Predictions of a model fitted to DFT for materials that may not exist.

With ML-r2SCAN meta-GGA, we obtain for tetragonal SrIr3Ga4 (#123) a bulk modulus of 126 GPa.

With ML-r2SCAN with HSE06 band edges, we obtain for I on Se's site in MgIn2Se4 (Fd-3m) (remark: further charges may be stable) a transition level above valence band (+1/0) of 1.8 eV.

With ML-r2SCAN+rVV10, we obtain for orthorhombic K2Ce2S5 (#64) a mean electron mass of 22 electron masses.

With ML-r2SCAN+rVV10, we obtain for hexagonal YGa3 (#194) a shear modulus of 47 GPa.

With ML-r2SCAN+rVV10, we obtain for CaCeAs2 (R-3m) an estimated band gap of 0.8 eV.

With ML-r2SCAN meta-GGA, we obtain for trigonal Au4HfN5 (#164) a shear modulus of 36 GPa.

Calculations on the (001) surface of CaLa5Y3Bi4Sb2 (P2/c) with ML-r2SCAN+rVV10 yield a surface energy of 0.9 J/m².

With ML-r2SCAN+rVV10, we obtain for Pm-3m NdHg(110) on top of Fd-3m MgAl2O4(110) (remark: this method failed a lab check) a work of separation of 1.7 J/m².